# Machine-learning estimates for possibly hypothetical materials (not calculations)

Pd5AuSc [P4/mmm]; ML-DFT-r2SCAN; T_lum (film thickness 10 nm) 22 %
Hf4PtN2 [Cmcm]; ML-DFT-r2SCAN; T_lum (film thickness 10 nm) 31 %
Ba2Ca2MgGa5 [P21/c]; ML-DFT-r2SCAN; T_lum (film thickness 10 nm) 26 %
Ti2PdZn3 [Cmmm]; ML-DFT-r2SCAN; T_lum (film thickness 10 nm) 25 %
Cu8MgSb2 [Immm]; ML-DFT-r2SCAN; T_lum (film thickness 10 nm) 29 %
Ti2Re [I4/mmm]; ML-DFT-r2SCAN; T_lum (film thickness 10 nm) 17 %
MnFeRhZn [F-43m]; ML-DFT-r2SCAN; T_lum (film thickness 10 nm) 21 %
Ho16Re7MoC16 [R-3m]; ML-DFT-r2SCAN; T_lum (film thickness 10 nm) 30 %
Sc5Ga6Au4 [I4/mcm]; ML-DFT-r2SCAN; T_lum (film thickness 10 nm) 21 %
YZnAl2 [R-3m]; ML-DFT-r2SCAN; T_lum (film thickness 10 nm) 15 %
Mg6AuSn [P4/mmm]; ML-DFT-r2SCAN; T_lum (film thickness 10 nm) 19 %
CrCo2Ni [P4/mmm]; ML-DFT-r2SCAN; T_lum (film thickness 10 nm) 9 %
YPd2In [P63/mmc]; ML-DFT-r2SCAN; T_lum (film thickness 10 nm) 51 %
W2Ru5Pd [Amm2]; ML-DFT-r2SCAN; T_lum (film thickness 10 nm) 8.2 %
NbRh6Ga5 [Immm]; ML-DFT-r2SCAN; T_lum (film thickness 10 nm) 21 %
TmSc10Si2 [P4/nmm]; ML-DFT-r2SCAN; T_lum (film thickness 10 nm) 32 %
V2CoPd [P4/mmm]; ML-DFT-r2SCAN; T_lum (film thickness 10 nm) 14 %
Y2Cu3Si5 [Ibam]; ML-DFT-r2SCAN; T_lum (film thickness 10 nm) 19 %
Pd3Sb [Cmcm]; ML-DFT-r2SCAN; T_lum (film thickness 10 nm) 30 %
Ni3AgZn4 [Pmmm]; ML-DFT-r2SCAN; T_lum (film thickness 10 nm) 38 %
GaCo4Al [F-43m]; ML-DFT-r2SCAN; T_lum (film thickness 10 nm) 26 %
Y6In9Ga3Pt2 [Immm]; ML-DFT-r2SCAN; T_lum (film thickness 10 nm) 19 %
Ba2La4Sb3O2 [I4/mmm]; ML-DFT-r2SCAN; T_lum (film thickness 10 nm) 54 %
Y4Pd3Ga [Pmm2]; ML-DFT-r2SCAN; T_lum (film thickness 10 nm) 35 %